Estimated by a model fitted to DFT

ML-DFT-r2SCAN predicts that vacancy-mediated Cr diffusion on the N sublattice in WC-type NTa (P6̄m2, hexagonal) has a migration barrier of 4.77 eV. ML-estimated DFT-r2SCAN predicts that Ni hopping between interstitial positions in zincblende GaP (F4̄3m, cubic) (2+ charge state) has a migration barrier of 0.95 eV. ML-estimated DFT-HSE06 predicts that Be hopping between interstitial positions in zincblende TeZn (F4̄3m, cubic) (2+ charge state) has a migration barrier of 0.59 eV. ML-estimated DFT-r2SCAN predicts that Ge hopping between interstitial positions in bixbyite O₃Sc₂ (Ia3̄, cubic) (4+ charge state) has a migration barrier of 1.99 eV. estimated DFT-r2SCAN gives vacancy-mediated Mo diffusion on the Si sublattice in orthorhombic NiSi (Pnma, orthorhombic) a migration barrier of 1.78 eV. estimated DFT-r2SCAN predicts that Cl migration by the vacancy mechanism in Y2O3 (Ia-3) (bixbyite, on O's site, paired with a vacancy of O, charge +1) has a migration barrier of 2.76 eV. surrogate DFT-HSE06 predicts that Sb hopping between interstitial positions in α-quartz O₂Si (P3₂21, trigonal) (neutral charge state) has a migration barrier of 0.65 eV. surrogate DFT-r2SCAN predicts that vacancy-mediated La diffusion on the Cd sublattice in zincblende CdTe (F4̄3m, cubic) (1- charge state) has a migration barrier of 1.46 eV. estimated DFT-r2SCAN predicts that Na hopping between interstitial positions in monoclinic O₂Zr (P2₁/c, monoclinic) (1+ charge state) has a migration barrier of 2.36 eV. ML-predicted DFT-r2SCAN predicts that vacancy-mediated P diffusion on the Be sublattice in wurtzite BeO (P6₃mc, hexagonal) (1+ charge state) has a migration barrier of 2.98 eV. surrogate DFT-r2SCAN predicts that Al hopping between interstitial positions in diamond-cubic C (Fd3̄m, cubic) (1- charge state) has a migration barrier of 3.55 eV. ML-estimated DFT-r2SCAN gives vacancy-mediated C diffusion on the Hf sublattice in polar orthorhombic HfO₂ (Pca2₁, orthorhombic) (4- charge state) a migration barrier of 3.02 eV. ML-DFT-r2SCAN predicts that vacancy-mediated Cl diffusion on the N sublattice in hexagonal BN (P6₃/mmc, hexagonal) (3+ charge state) has a migration barrier of 5.17 eV. ML-predicted DFT-r2SCAN gives Pd hopping between interstitial positions in rutile GeO₂ (P4₂/mnm, tetragonal) (3+ charge state) a migration barrier of 1.14 eV. ML-DFT-r2SCAN gives vacancy-mediated Pd diffusion on the N sublattice in rocksalt NTi (Fm3̄m, cubic) a migration barrier of 3.35 eV. estimated DFT-HSE06 gives Cu hopping between interstitial positions in bulk 2H-MoS₂ (P6₃/mmc, hexagonal) (2+ charge state) a migration barrier of 0.63 eV. surrogate DFT-r2SCAN predicts that Ru hopping between interstitial positions in orthorhombic N₂OSi₂ (Cmc2₁, orthorhombic) (2+ charge state) has a migration barrier of 0.78 eV. ML-predicted DFT-HSE06 gives Re hopping between interstitial positions in rutile O₂Sn (P4₂/mnm, tetragonal) (3+ charge state) a migration barrier of 1.79 eV. ML-estimated DFT-r2SCAN predicts that vacancy-mediated Ag diffusion on the Si sublattice in diamond-cubic Si (Fd3̄m, cubic) (1- charge state) has a migration barrier of 1.81 eV. ML-predicted DFT-r2SCAN predicts that Ge hopping between interstitial positions in zincblende SeZn (F4̄3m, cubic) (2+ charge state) has a migration barrier of 0.75 eV. ML-predicted DFT-r2SCAN gives vacancy-mediated Ba diffusion on the Cu sublattice in fcc Cu (Fm3̄m, cubic) a migration barrier of 1.34 eV. ML-DFT-HSE06 predicts that As hopping between interstitial positions in corundum Al₂O₃ (R3̄c, rhombohedral) (1+ charge state) has a migration barrier of 2.17 eV. ML-estimated DFT-HSE06 gives vacancy-mediated N diffusion on the F sublattice in orthorhombic F₃Y (Pnma, orthorhombic) (1- charge state) a migration barrier of 1.38 eV. ML-predicted DFT-r2SCAN gives vacancy-mediated Sn diffusion on the Ti sublattice in rocksalt CTi (Fm3̄m, cubic) a migration barrier of 4.81 eV. surrogate DFT-r2SCAN predicts that He hopping between interstitial positions in zincblende AlAs (F4̄3m, cubic) (2+ charge state) has a migration barrier of 0.98 eV. ML-predicted DFT-r2SCAN gives Si hopping between interstitial positions in ordered ferroelectric HfO₄Zr (Pc, monoclinic) (neutral charge state) a migration barrier of 1.24 eV. estimated DFT-r2SCAN gives vacancy-mediated Mg diffusion on the C sublattice in 3C-CSi (F4̄3m, cubic) (2+ charge state) a migration barrier of 5.55 eV. ML-DFT-HSE06 gives Mo hopping between interstitial positions in zincblende SZn (F4̄3m, cubic) (1+ charge state) a migration barrier of 1.07 eV. ML-predicted DFT-r2SCAN gives W migration by the interstitial mechanism in HfSiO4 (I41/amd) (zircon-type, charge +3) a migration barrier of 1.07 eV. surrogate DFT-r2SCAN predicts that Pd migration by the interstitial mechanism in Cu2O (Pn-3m) (cuprite, charge +2) has a migration barrier of 0.78 eV. ML-DFT-r2SCAN predicts that vacancy-mediated Ga diffusion on the Nb sublattice in bcc Nb (Im3̄m, cubic) has a migration barrier of 0.99 eV. ML-predicted DFT-r2SCAN predicts that As hopping between interstitial positions in ordered crystalline GaInO₄Zn (P2/m, monoclinic) (1+ charge state) has a migration barrier of 0.78 eV.